K2Pd6CaSb (R-3m); ML-r²SCAN; imaginary part of the interband dielectric function at 5 eV 3.4
Y8Cu8NiPd7 (R-3); ML-r²SCAN; imaginary part of the interband dielectric function at 5 eV 6.5
SrTaNi10W (P63mc); ML-r²SCAN; imaginary part of the interband dielectric function at 5 eV 7.4
Ho4Ni3Zn (Pmm2); ML-r²SCAN; imaginary part of the interband dielectric function at 5 eV 5.2
Ca2Cu6P5 (I4/mmm); ML-r²SCAN; imaginary part of the interband dielectric function at 5 eV 9
SrRhZnAg2 (I-4m2); ML-r²SCAN; imaginary part of the interband dielectric function at 5 eV 3.3
Sc5Fe3Ni5Pd7 (P2221); ML-r²SCAN; imaginary part of the interband dielectric function at 5 eV 7.6
Sc3Rh4Zn (P63/mcm); ML-r²SCAN; imaginary part of the interband dielectric function at 5 eV 12
V4Zn7Ag6Ge7 (P2/m); ML-r²SCAN; imaginary part of the interband dielectric function at 5 eV 9
Pd2SnO3 (P-3m1); ML-r²SCAN; imaginary part of the interband dielectric function at 5 eV 5.0
TaVCu4 (P6/mmm); ML-r²SCAN; imaginary part of the interband dielectric function at 5 eV 9
Sc4In6Ag3 (C2/m); ML-r²SCAN; imaginary part of the interband dielectric function at 5 eV 7.2